Estimated by a model fitted to DFT

[ML-r²SCAN] 3C-carborundum, V_C-mediated Y_C diffusion, triply positive: migration barrier = 5.56 eV